ML estimates for possibly hypothetical materials:

Q: What does ML-r2SCAN give for Sc4CoNiAs2 (Pmc21)?
A: The predicted band gap is 0.00 eV.